Estimated by a model fitted to DFT

β-Si3N4, nearest-neighbour configuration of C at a site normally held by N and Fe on the Si sublattice
functional: ML-HSE06
binding energy for E_F pinned at mid-gap: -0.29 eV